All results below come from a machine-learned surrogate that estimates what the named method would give; none is a calculation or measurement. Some random noise has been added.

Note on Sn at a site normally held by Si adjacent to an extra Fe atom between lattice sites in 3C-SiC: pair dissociation energy (energy needed to split the neutral pair into isolated neutral defects) with ML-HSE06 is 0.7 eV.
Note on an interstitial H atom in the first coordination shell of the F_i defect in zinc-blende ZnS: association energy (energy released on pairing, with all species neutral) with ML-HSE06 is 3.7 eV.
Note on B at a site normally held by Si at the interface of Si(111) with an overlayer of YB2 (remark: an idealized interface): interface segregation energy (lowest-energy interface site minus semiconductor bulk site) with ML-r2SCAN is -0.44 eV.
In the ML-HSE06 description of the Ni_i defect in the first coordination shell of an extra O atom between lattice sites in silicon, the binding energy (separated minus paired, all defects neutral) is 0.90 eV.
At the ML-HSE06 level, the binding energy (energy released when two neutral defects form a neutral pair) for a single Al interstitial as a nearest neighbour of Mo at an interstitial site in GaP is 0.5 eV.
For reference, the ML-HSE06 neutral-state binding energy for one Ni atom in an interstitial position directly beside an empty O lattice site in θ-Al2O3 is about 3.8 eV.
Applied to an overlayer of Ag(001) on C40-type TaSi2(0001) with Ti at a dose of 9.1e14 cm^-2 at the buried interface (remark: this method has passed no lab check, and failed one on pairs that react), ML-r2SCAN+rVV10 gives the relaxed interfacial work of separation as 3.0 J/m².
